Cs1 Rb1 Se3 V1 in P2$_{1}$ was studied in ML-r2SCAN+rVV10, where its hole mass equals 7.5 m_e.

C$_{6}$H$_{18}$N$_{4}$O$_{6}$ in P2$_{1}$/c was studied in ML-r2SCAN+rVV10, where its hole mass equals 13.2 m_e.

Within ML-HSE06 with spin-orbit coupling where it matters, averaged at 300 K, over all directions, ordered Sc$_{2}$Te$_{1.5}$Se$_{1.5}$ in Cm is found to have a mean hole mass in HSE06 of 0.303 mₑ.

Within ML-r2SCAN+rVV10, C$_{16}$H$_{6}$MnN$_{10}$ in P2$_{1}$/c is found to have a hole mass of 13.1 m_e.

Within ML-r²SCAN, O8 Sr1 Th1 V2 in I$\bar{4}$m2 is found to have a hole mass of 3.9 m_e.

Within ML-r²SCAN, Lu3 O7 Sb1 in Cmcm is found to have a hole mass of 1.51 m_e.

Within ML-r2SCAN+U, Ca2 Dy3 O8 in P$\bar{1}$ is found to have a hole mass of 4.8 m_e.

Ba1 La1 N4 Np1 in I4mm was studied in ML-r²SCAN, where its hole mass equals 1.31 m_e.

Ca1 Mo1 O8 P2 in C2/m was studied in ML-r2SCAN+U, where its hole mass equals 7.1 m_e.

C$_{14}$H$_{8}$Se$_{2}$ in P2$_{1}$/c was studied in ML-r2SCAN+rVV10, where its hole mass equals 4.2 m_e.

Within ML-r²SCAN, In2 Mn1 S6 Zr2 in C2/m is found to have a hole mass of 0.45 m_e.

Li6 O6 Rb1 Sb1 in R$\bar{3}$m was studied in ML-r²SCAN, where its hole mass equals 2.22 m_e.

Within ML-r2SCAN+rVV10, Cd9 Se2 Te7 in Pbca is found to have a hole mass of 0.72 m_e.

Within ML-r²SCAN, Gd2 Mo2 O9 in P2$_{1}$/c is found to have a hole mass of 9.2 m_e.

Within ML-r²SCAN, I2 O6 Pb1 in P2$_{1}$/c is found to have a hole mass of 2.87 m_e.

Fe1 Fr2 O4 Tl1 in I$\bar{4}$ was studied in ML-r2SCAN+U, where its hole mass equals 6.2 m_e.